{"formula": "K4Pu2CuTe8Au3", "sg": "No. 12", "xc": "ML-hybrid DFT (HSE06)", "estimated electronic band gap [eV]": 0.00}
{"formula": "Ca6Sb3Br2", "sg": "No. 14", "xc": "ML-hybrid DFT (HSE06)", "estimated electronic band gap [eV]": 0.36}
{"formula": "Re2CdTe2", "sg": "No. 115", "xc": "ML-hybrid DFT (HSE06)", "estimated electronic band gap [eV]": 0.00}
{"formula": "K6SnGePt9Se16", "sg": "Fmm2", "xc": "ML-HSE06 with spin-orbit coupling", "estimated electronic band gap [eV]": 1.77}
{"formula": "Ca2VS4", "sg": "Pnn2", "xc": "ML-hybrid DFT (HSE06)", "estimated electronic band gap [eV]": 1.71}
{"formula": "Ag3MnCr2Se6", "sg": "C2/m", "xc": "ML-hybrid DFT (HSE06)", "estimated electronic band gap [eV]": 0.00}
{"formula": "C6H11P3S6", "sg": "No. 2", "xc": "ML-hybrid DFT (HSE06)", "estimated electronic band gap [eV]": 3.58}
{"formula": "MnPSe3", "sg": "C2/m", "xc": "ML-HSE06+D3", "estimated electronic band gap [eV]": 2.26}
{"formula": "LiSb3O4I2", "sg": "No. 38", "xc": "ML-hybrid DFT (HSE06)", "estimated electronic band gap [eV]": 2.06}
{"formula": "Ba2S", "sg": "P4/nmm", "xc": "ML-hybrid DFT (HSE06)", "estimated electronic band gap [eV]": 0.00}
{"formula": "Na4P2O7", "sg": "No. 2", "xc": "ML-evGW0", "estimated electronic band gap [eV]": 8.95}
{"formula": "Nb2Tl3K8O6F9", "sg": "No. 139", "xc": "ML-DD-RSH-CAM with spin-orbit coupling", "estimated electronic band gap [eV]": 4.03}
{"formula": "CaCl2·2H2O", "sg": "No. 60", "xc": "ML-hybrid DFT (HSE06)", "estimated electronic band gap [eV]": 6.97}
{"formula": "SiF4", "sg": "P42/m", "xc": "an ML model of an optimally tuned hybrid with spin-orbit coupling", "estimated electronic band gap [eV]": 11.26}
{"formula": "InH16C6N2Cl3", "sg": "P21/c", "xc": "ML-hybrid DFT (HSE06)", "estimated electronic band gap [eV]": 5.41}
{"formula": "LiAgCo2O4", "sg": "P63/mmc", "xc": "ML-G0W0 with spin-orbit coupling", "estimated electronic band gap [eV]": 2.31}